ML-GGA-PBEsol predicts that the (130) face of orthorhombic TaZn (Cmcm, No. 63) has an E_vac − EF of 4.55 eV.
ML-r2SCAN+rVV10 gives tetragonal NH5B9Br5Cs (P4/nmm, No. 129) an effective mass of holes of 3.5 m_0.
ML-HSE06 hybrid DFT predicts that the (130) face of orthorhombic Hf3WN6 (Cmc2_1, No. 36) (from the bulk band edges) has an ionization energy of 5.66 eV.
ML-r2SCAN with HSE06 band edges gives a S vacancy (VS) in orthorhombic RbAgZrTe2S (Aem2, No. 39) (in the growth regime where the defect forms most readily) (remark: further charges may be stable) a defect formation energy E^f for a mid-gap Fermi level of 1.74 eV.